CoGa2Se4 (P-3m1); ML-r²SCAN+rVV10; lowest of the three principal unscreened plasma energies 0.5 eV
BaLaZn4 (No. 191); ML-DFT-r2SCAN; lowest of the three principal unscreened plasma energies 2.2 eV
Ni4ZnCu5 (P4/mmm); ML-DFT-r2SCAN; lowest of the three principal unscreened plasma energies 4.9 eV
YCo2Zn4 (No. 136); ML-DFT-r2SCAN; lowest of the three principal unscreened plasma energies 3.0 eV
Zn2In3Al (No. 11); ML-DFT-r2SCAN; lowest of the three principal unscreened plasma energies 5.7 eV
LaRh4Sb4 (No. 86); ML-DFT-r2SCAN; lowest of the three principal unscreened plasma energies 2.1 eV
KCePdS3 (No. 11); ML-r²SCAN+rVV10; lowest of the three principal unscreened plasma energies 0.1 eV
Li12CrNi12Ge6W (No. 2); ML-DFT-r2SCAN; lowest of the three principal unscreened plasma energies 1.7 eV
KTa4Hg2SbP11 (No. 131); ML-DFT-r2SCAN; lowest of the three principal unscreened plasma energies 1.0 eV
SbScNi2Si4 (No. 38); ML-DFT-r2SCAN; lowest of the three principal unscreened plasma energies 2.7 eV
Ti2Fe5 (No. 166); ML-DFT-r2SCAN; lowest of the three principal unscreened plasma energies 3.2 eV
TiMoAl6 (No. 1); ML-DFT-r2SCAN; lowest of the three principal unscreened plasma energies 2.1 eV
Au6Zn5Ga (Cmmm); ML-DFT-r2SCAN; lowest of the three principal unscreened plasma energies 8.3 eV
Hf9Fe2Si6Au12 (P-62m); ML-DFT-r2SCAN; lowest of the three principal unscreened plasma energies 1.6 eV
Mg8V2Ag (C2/m); ML-DFT-r2SCAN; lowest of the three principal unscreened plasma energies 2.5 eV
NiIr3 (P2/m); ML-DFT-r2SCAN; lowest of the three principal unscreened plasma energies 6.1 eV
La2YRh4Sn3 (No. 115); ML-DFT-r2SCAN; lowest of the three principal unscreened plasma energies 2.3 eV
PdSI (P42/mmc); ML-r²SCAN+rVV10; lowest of the three principal unscreened plasma energies 0.9 eV
Sc5Pt4Sn (P4/mmm); ML-DFT-r2SCAN; lowest of the three principal unscreened plasma energies 3.8 eV
ScPt2Si (Cmcm); ML-DFT-r2SCAN; lowest of the three principal unscreened plasma energies 2.6 eV
TaGe4Cu3 (I4/mmm); ML-DFT-r2SCAN; lowest of the three principal unscreened plasma energies 3.0 eV
La2Rh4Ge3As (P-4m2); ML-DFT-r2SCAN; lowest of the three principal unscreened plasma energies 1.9 eV
Nb2SbRh9 (No. 123); ML-DFT-r2SCAN; lowest of the three principal unscreened plasma energies 3.9 eV
Sr2AgIn3 (Cm); ML-DFT-r2SCAN; lowest of the three principal unscreened plasma energies 2.8 eV
LaSn2Ge2 (No. 164); ML-DFT-r2SCAN; lowest of the three principal unscreened plasma energies 2.8 eV
LaNiGa2 (No. 12); ML-DFT-r2SCAN; lowest of the three principal unscreened plasma energies 2.8 eV
Ba2AgIn4Sn3 (No. 115); ML-DFT-r2SCAN; lowest of the three principal unscreened plasma energies 1.4 eV
PdInAl4 (No. 141); ML-DFT-r2SCAN; lowest of the three principal unscreened plasma energies 5.7 eV
RhNi2 (No. 164); ML-DFT-r2SCAN; lowest of the three principal unscreened plasma energies 5.9 eV
Cs4Ba4Sn8IrAu3 (No. 139); ML-DFT-r2SCAN; lowest of the three principal unscreened plasma energies 0.6 eV
NiCu8Au2 (No. 12); ML-DFT-r2SCAN; lowest of the three principal unscreened plasma energies 6.5 eV
Ca2Cu4In3 (No. 64); ML-DFT-r2SCAN; lowest of the three principal unscreened plasma energies 4.2 eV